Task: estimate the ML-DFT-r2SCAN result for CaTa2AgSe6 (P63/mmc, No. 194).
Answer: C_abs/V of a small sphere in water (400–700 nm) 9.3 μm²/μm³

Task: estimate the ML-r²SCAN+rVV10 result for La6WS5 (C2/m, No. 12).
Answer: K/μ 1.94

Task: estimate the ML-DFT-r2SCAN result for Th3SnO8 (P4bm, No. 100).
Answer: F_vib including zero-point energy at 1000 K -255 meV/atom

Task: estimate the ML-DFT-r2SCAN result for Pt3(PS4)2 (P-1).
Answer: estimated hydrostatic deformation potential of the lowest direct gap (dE/d ln V) 1.94 eV